Crystal	Symmetry	Method	Estimated energy band gap [eV]
Mg5Pd4Sn4	I4/m	ML-DFT (r2SCAN)	0.00
Cu₅GaO₃S	I4/mmm, #139	ML-r2SCAN+rVV10	0.00
BaAl2Te4	C2221	ML-r2SCAN+rVV10	1.98
ScIn₂Sn	P4/mmm, #123	ML-DFT (r2SCAN)	0.00
Sn₄Se₉	Pm, #6	ML-r2SCAN+rVV10	0.24
Na₄Y₃MoO₈	R-3m, #166	ML-r2SCAN+U	3.40
Ba₂Pa₂O₇	Cmcm, #63	ML-r2SCANh	4.12
Au₅Zn₂Ga₂	C2/m, #12	ML-DFT (r2SCAN)	0.00